Predictions of a model fitted to DFT for materials that may not exist.

Task: estimate the ML-DFT-r2SCAN result for Au$_{2}$Os$_{6}$Cu$_{8}$Ga$_{5}$Sc$_{12}$ in P2/m.
Answer: unscreened free-carrier plasma energy ħω_p 2.7 eV

Task: estimate the ML-DFT-r2SCAN result for VCu5Au6 in C2/m.
Answer: unscreened free-carrier plasma energy ħω_p 3.8 eV

Q: What does ML-DFT-r2SCAN give for GaZn$_{4}$ in Fdd2?
A: The unscreened free-carrier plasma energy ħω_p is 8.1 eV.

Q: What does ML-DFT-r2SCAN give for Au$_{2}$PtY$_{8}$ in C2/m?
A: The unscreened free-carrier plasma energy ħω_p is 2.0 eV.

Task: estimate the ML-DFT-r2SCAN result for Y$_{2}$SiC in R$\bar{3}$m.
Answer: unscreened free-carrier plasma energy ħω_p 3.7 eV

Q: What does ML-DFT-r2SCAN give for Pd$_{4}$SnZn$_{6}$Ti$_{3}$La$_{2}$ in Cmcm?
A: The unscreened free-carrier plasma energy ħω_p is 2.4 eV.

Task: estimate the ML-DFT-r2SCAN result for PtCoFeCrAl$_{5}$K in P$\bar{4}$m2.
Answer: unscreened free-carrier plasma energy ħω_p 2.9 eV

Q: What does ML-DFT-r2SCAN give for Cr2Pd3Pt3 in Pmmm?
A: The unscreened free-carrier plasma energy ħω_p is 5.0 eV.